Machine-learning estimates, not calculations

- cubic diamond (C), complex formed by a C self-interstitial and Si at a substitutional site (C(i)–Si(C)): ML-estimated HSE06 binding energy (isolated defects minus complex) for (Si(C)–C(i))′ formed from Si(C)^× + C(i)′ 2.11 eV
- wurtzite ZnO in P63mc, Cl on O's site next to Mo on Zn's site: ML-HSE06 binding energy (isolated defects minus complex) for (Cl(O)–Mo(Zn))^••• formed from Cl(O)^• + Mo(Zn)^•• -1.33 eV
- alpha-Al2O3 in R-3c, no. 167, complex formed by a Li interstitial and Zr at the Al position (Li(i)–Zr(Al)): surrogate HSE06 binding energy (isolated defects minus complex) for (Zr(Al)–Li(i))′′ formed from Zr(Al)′ + Li(i)′ 1.47 eV
- wurtzite AlN in P6_3mc, no. 186, complex formed by Y at the Al position and As at the N position (Y(Al)–As(N)): ML-estimated HSE06 binding energy (isolated defects minus complex) for neutral defects -0.19 eV